## Rb2HfP2 (Ibam)
ML-r²SCAN+rVV10 results
remark: without LO-TO splitting
highest-frequency Γ mode without LO–TO splitting: 371 cm-1

## orthorhombic Ba2Sb4As2Pt (Fmm2)
ML-r²SCAN+rVV10 results
remark: without LO-TO splitting
highest-frequency Γ mode without LO–TO splitting: 214 cm-1

## triclinic Nd2Co(SO4)2(TeO3)2 (P-1)
ML-r²SCAN+U results
remark: without LO-TO splitting
highest-frequency Γ mode without LO–TO splitting: 1169 cm-1

## K2OsH4 (P42/mnm)
ML-r²SCAN results
remark: without LO-TO splitting
highest-frequency Γ mode without LO–TO splitting: 1918 cm-1